Surrogate-model predictions

formula, functional, remark, work of separation (WoS) [J m-2]
P-3m1 ZrTe2(0001) on Fm-3m ZrO2(111), ML-r2SCAN+rVV10, this method failed a lab check: work of separation, 0.28
I4mm BaSrTi2O6(100) [perovskite (110)] on F-43m GaN(110), ML-r2SCAN+rVV10, -, 1.98
Ru2Si(001) [Pnma] on top of SrZn2As2(10-11) [P-3m1], ML-r2SCAN+rVV10, this method failed a lab check: work of separation, 1.72
Zr2Ni(101) [I4/mcm] on top of Fe(110) [Im-3m], ML-r2SCAN+rVV10, -, 3.88